film of Y₂C on Ga₂AsSb (001) / ML-r²SCAN with HSE06 band edges (remark: this method failed a lab check) / electron barrier: -0.21 eV
PdSn on ZnSe(001) / ML-r²SCAN with HSE06 band edges (remark: this method failed a lab check) / electron barrier: 1.12 eV
Sc3RuC4 on GaN(0001) / ML-r²SCAN with HSE06 band edges (remark: this method failed a lab check) / electron barrier: 0.85 eV
film of IrGa on N-terminated diamond (110) / ML-r²SCAN with HSE06 band edges (remark: this method failed a lab check) / electron barrier: 2.51 eV
film of LaRu₂ on diamond (110) / ML-r²SCAN with HSE06 band edges (remark: this method failed a lab check) / electron barrier: 4.07 eV
film of Sc₃FeC₄ on Si (100), with C segregated at the interface / ML-r²SCAN with HSE06 band edges (remark: this method failed a lab check) / electron barrier: 0.26 eV
film of Ni₃B on 3C-SiC (110) / ML-r²SCAN with HSE06 band edges (remark: this method failed a lab check) / electron barrier: 0.61 eV
film of ZrCu₅ on O-terminated diamond (100) / ML-r²SCAN with HSE06 band edges (remark: this method failed a lab check) / electron barrier: 3.58 eV
film of TiNi₂Ga on ZnSe (001) / ML-r²SCAN with HSE06 band edges (remark: this method failed a lab check) / electron barrier: 0.94 eV
film of TaB on Ge (110) / ML-r²SCAN with HSE06 band edges (remark: this method failed a lab check) / electron barrier: 0.49 eV
Er5Ga3 on AlGaN2(000-1) / ML-r²SCAN with HSE06 band edges (remark: this method failed a lab check; 4f levels left out) / electron barrier: 1.54 eV
Ag3Sn on O-terminated diamond(001) / ML-r²SCAN with HSE06 band edges (remark: this method failed a lab check) / electron barrier: 2.96 eV